# Surrogate-model predictions for real and hypothetical materials

Task: estimate the ML-r2SCAN result for Ca2V2O7 (C2/m).
Answer: Pugh's ratio B/G 2.64

Q: What does ML-r2SCAN give for KYP2O7 (P21/c)?
A: The Pugh's ratio B/G is 1.46.

Task: estimate the ML-r2SCAN result for CoPd₂La₂As (P6̄m2, hexagonal).
Answer: Pugh's ratio B/G 3.15

Q: What does ML-r2SCAN+U give for Ga₂MgSi₃O₈ (C2/m, monoclinic)?
A: The Pugh's ratio B/G is 1.53.